Machine-learning estimates, not calculations

When Ta₄AlC₃ (0001) on a Nb₂GaC (0001) substrate is calculated with ML-r2SCAN+rVV10, the work of interfacial separation is 5.95 J/m2.
We ran ML-r2SCAN+rVV10 on Fe (111) on a Ni₃Se₂ (101̄1) substrate and found that its work of interfacial separation is 2.11 J/m2.
When HfIr₃ (111) on a Pt (100) substrate is calculated with ML-r2SCAN+rVV10, the work of interfacial separation is 5.01 J/m2.
We ran ML-r2SCAN+rVV10 on LiCoO₂ (0001) on a Li₂O (111) substrate and found that its work of interfacial separation is 1.57 J/m2.
When Pd (001) on HfGeO₄ (001) is calculated with ML-r2SCAN+rVV10 (remark: this method failed a lab check: a work of adhesion's change between two substrates), the work of separation (WoS) is 0.99 J/m2.
We ran ML-r2SCAN+rVV10 on Fm-3m Pt(111) on Fm-3m Ir(100) and found that its work of interfacial separation is 4.7 J/m2.
We ran ML-r2SCAN+rVV10 on Na (100) on a Cu (110) substrate and found that its work of interfacial separation is 1.28 J/m2.
We ran ML-r2SCAN+rVV10 on BaSe (100) on a NaScO₂ (101̄4) substrate and found that its work of interfacial separation is 0.43 J/m2.
We ran ML-r2SCAN+rVV10 on InSb (110) on a TbNiSb (110) substrate and found that its work of interfacial separation is 1.65 J/m2.
When Pm-3m BaSnO3(100) on Fm-3m LiH(100) is calculated with ML-r2SCAN+rVV10, the work of interfacial separation is 1.62 J/m2.
We ran ML-r2SCAN+rVV10 on Ni₃S₂ (011̄2) on a cubic CdS (110) substrate (remark: this method failed a lab check: work of separation) and found that its work of interfacial separation is 1.12 J/m2.
When HoTl (111) on a MgMoN₂ (101̄0) substrate is calculated with ML-r2SCAN+rVV10 (remark: this method failed a lab check: work of separation), the work of interfacial separation is 2.18 J/m2.